Output of a DFT surrogate for possibly hypothetical materials:

Calculations on monoclinic ScSb8Al2 (C2/m) with ML-r2SCAN meta-GGA yield a σ_abs/V for a small spherical nanoparticle in water at λ = 700–1350 nm of 3.5 μm²/μm³.
With ML-r2SCAN meta-GGA, we obtain for Hf2Cu4GaTa (P-3m1) a σ_abs/V for a small spherical nanoparticle in water at λ = 700–1350 nm of 5.2 μm²/μm³.
Calculations on orthorhombic Ag4PdY (Cmcm) with ML-r2SCAN meta-GGA yield a σ_abs/V for a small spherical nanoparticle in water at λ = 700–1350 nm of 4.9 μm²/μm³.
Calculations on monoclinic Pd2NiY6 (P21/c) with ML-r2SCAN meta-GGA yield a σ_abs/V for a small spherical nanoparticle in water at λ = 700–1350 nm of 5.9 μm²/μm³.
With ML-r2SCAN meta-GGA, we obtain for Y2MnIr (Fm-3m) a σ_abs/V for a small spherical nanoparticle in water at λ = 700–1350 nm of 7.6 μm²/μm³.
Calculations on triclinic SnFeIr2 (P1) with ML-r2SCAN meta-GGA yield a σ_abs/V for a small spherical nanoparticle in water at λ = 700–1350 nm of 3.9 μm²/μm³.
With ML-r2SCAN meta-GGA, we obtain for tetragonal TiAuZr4 (P4/mmm) a σ_abs/V for a small spherical nanoparticle in water at λ = 700–1350 nm of 4.0 μm²/μm³.
With ML-r2SCAN meta-GGA, we obtain for rhombohedral AuY2N (R3m) a σ_abs/V for a small spherical nanoparticle in water at λ = 700–1350 nm of 9 μm²/μm³.
Calculations on orthorhombic SnCu4Si (Cmcm) with ML-r2SCAN meta-GGA yield a σ_abs/V for a small spherical nanoparticle in water at λ = 700–1350 nm of 3.0 μm²/μm³.
With ML-r2SCAN meta-GGA, we obtain for Ho2OsCr6 (C2/m) a σ_abs/V for a small spherical nanoparticle in water at λ = 700–1350 nm of 3.9 μm²/μm³.
Calculations on trigonal Mg3SbPt5Rh2S (P3m1) with ML-r2SCAN meta-GGA yield a σ_abs/V for a small spherical nanoparticle in water at λ = 700–1350 nm of 4.9 μm²/μm³.
Calculations on cubic Co4CaTe12 (Im-3) with ML-r2SCAN meta-GGA yield a σ_abs/V for a small spherical nanoparticle in water at λ = 700–1350 nm of 3.2 μm²/μm³.
Calculations on rhombohedral Sn5AuGe (R-3m) with ML-r2SCAN meta-GGA yield a σ_abs/V for a small spherical nanoparticle in water at λ = 700–1350 nm of 2.0 μm²/μm³.
Calculations on tetragonal Pd9Ru5La2 (I4/mmm) with ML-r2SCAN meta-GGA yield a σ_abs/V for a small spherical nanoparticle in water at λ = 700–1350 nm of 3.9 μm²/μm³.
Calculations on monoclinic Sc2Ge2Ga3 (C2/m) with ML-r2SCAN meta-GGA yield a σ_abs/V for a small spherical nanoparticle in water at λ = 700–1350 nm of 4.0 μm²/μm³.
With ML-r2SCAN meta-GGA, we obtain for Ba3SrNi (Pm-3m) a σ_abs/V for a small spherical nanoparticle in water at λ = 700–1350 nm of 8.0 μm²/μm³.
With ML-r2SCAN meta-GGA, we obtain for BaRh6Ge2 (P4/mmm) a σ_abs/V for a small spherical nanoparticle in water at λ = 700–1350 nm of 4.0 μm²/μm³.
Calculations on rhombohedral ZnV2Mg4 (R-3m) with ML-r2SCAN meta-GGA yield a σ_abs/V for a small spherical nanoparticle in water at λ = 700–1350 nm of 3.5 μm²/μm³.
With ML-r2SCAN meta-GGA, we obtain for orthorhombic RhTaC3 (Cmcm) a σ_abs/V for a small spherical nanoparticle in water at λ = 700–1350 nm of 4.4 μm²/μm³.
Calculations on tetragonal Ga5CoTi (I4/mmm) with ML-r2SCAN meta-GGA yield a σ_abs/V for a small spherical nanoparticle in water at λ = 700–1350 nm of 5.8 μm²/μm³.
With ML-r2SCAN meta-GGA, we obtain for orthorhombic Pt2RuPd2Nb2Mn (Pnma) a σ_abs/V for a small spherical nanoparticle in water at λ = 700–1350 nm of 3.1 μm²/μm³.
Calculations on Ca3La3Al3Zn11Co9 (P-3m1) with ML-r2SCAN meta-GGA yield a σ_abs/V for a small spherical nanoparticle in water at λ = 700–1350 nm of 4.8 μm²/μm³.
Calculations on orthorhombic Rh14MoV4Al6 (Aem2) with ML-r2SCAN meta-GGA yield a σ_abs/V for a small spherical nanoparticle in water at λ = 700–1350 nm of 3.4 μm²/μm³.
With ML-r2SCAN meta-GGA, we obtain for tetragonal Cd5Ag4Nb (P4/mmm) a σ_abs/V for a small spherical nanoparticle in water at λ = 700–1350 nm of 3.7 μm²/μm³.
With ML-r2SCAN meta-GGA, we obtain for trigonal Ga2Mo2YMg (P-3m1) a σ_abs/V for a small spherical nanoparticle in water at λ = 700–1350 nm of 4.5 μm²/μm³.
Calculations on Li4InSn2Zn (I4/mmm) with ML-r2SCAN meta-GGA yield a σ_abs/V for a small spherical nanoparticle in water at λ = 700–1350 nm of 3.3 μm²/μm³.
Calculations on cubic GaMgScLa (F-43m) with ML-r2SCAN meta-GGA yield a σ_abs/V for a small spherical nanoparticle in water at λ = 700–1350 nm of 3.9 μm²/μm³.
With ML-r2SCAN meta-GGA, we obtain for orthorhombic CoCrMoP (Pmmm) a σ_abs/V for a small spherical nanoparticle in water at λ = 700–1350 nm of 3.2 μm²/μm³.
Calculations on tetragonal Sn4ZnPt3Sr2 (P-4m2) with ML-r2SCAN meta-GGA yield a σ_abs/V for a small spherical nanoparticle in water at λ = 700–1350 nm of 6.6 μm²/μm³.
Calculations on orthorhombic Pd5YSi3 (Cmcm) with ML-r2SCAN meta-GGA yield a σ_abs/V for a small spherical nanoparticle in water at λ = 700–1350 nm of 5.4 μm²/μm³.
With ML-r2SCAN meta-GGA, we obtain for trigonal TaMo4V8 (P3) a σ_abs/V for a small spherical nanoparticle in water at λ = 700–1350 nm of 3.8 μm²/μm³.
With ML-r2SCAN meta-GGA, we obtain for hexagonal Bi2SnZr6 (P-62m) a σ_abs/V for a small spherical nanoparticle in water at λ = 700–1350 nm of 3.9 μm²/μm³.